Estimates from a network trained on simulations for possibly hypothetical materials:

When Ti incorporated on the Nb sublattice in Nb2Sr4O9 (P63/m, no. 176) is calculated with ML-HSE06 (remark: further charges may be stable), the (−/0) defect level above the top of the valence band is 1.33 eV.
When a Sb-on-Zr antisite in NiFeZr2Sb2 (I-42d, no. 122) is calculated with ML-r2SCAN with HSE06 band edges (remark: further charges may be stable), the (−/0) defect level above the top of the valence band is 1.04 eV.
We ran ML-HSE06 on a Ga-on-Se antisite in GaAgSe2 (I-4, no. 82) (remark: further charges may be stable) and found that its (−/0) defect level above the top of the valence band is 1.21 eV.
We ran ML-DD-RSH-CAM on a Be-on-N antisite in MoBe3N4 (P-43m, no. 215) (remark: further charges may be stable) and found that its (−/0) defect level above the top of the valence band is 3.50 eV.
We ran ML-r2SCAN with HSE06 band edges on Os incorporated on the Zn sublattice in TiZnO3 (P-1, no. 2) (remark: further charges may be stable) and found that its (−/0) defect level above the top of the valence band is 4.00 eV.
When a Zn vacancy defect in ZnCdMgAs2 (I41/acd, no. 142) is calculated with ML-DD-RSH-CAM (remark: further charges may be stable), the (−/0) defect level above the top of the valence band is 0.01 eV.
When N incorporated on the Te sublattice in Ge2TeSe (Pm, no. 6) is calculated with ML-r2SCAN+rVV10 with HSE06 band edges (remark: further charges may be stable), the (−/0) defect level above the top of the valence band is 0.00 eV.
When Mg incorporated on the Al sublattice in AlY3O6 (Cmc21, no. 36) is calculated with ML-r2SCAN with HSE06 band edges (remark: further charges may be stable), the (−/0) defect level above the top of the valence band is 1.12 eV.
We ran ML-HSE06 on a Te-on-Zn antisite in ZnTeO4 (P2/c, no. 13) (remark: further charges may be stable) and found that its (−/0) defect level above the top of the valence band is 2.93 eV.
We ran ML-HSE06 on C on N's site in Ca3VN3 (Cmcm) (remark: further charges may be stable) and found that its (−/0) defect level above the top of the valence band is 0.82 eV.
We ran ML-DD-RSH-CAM on As incorporated on the Se sublattice in GeSe2 (Fdd2, no. 43) (remark: further charges may be stable) and found that its (−/0) defect level above the top of the valence band is 1.71 eV.
When Mo on Ta's site in Sr4RhTaO8 (Cmmm) is calculated with ML-r2SCAN with HSE06 band edges (remark: further charges may be stable), the (−/0) defect level above the top of the valence band is 2.87 eV.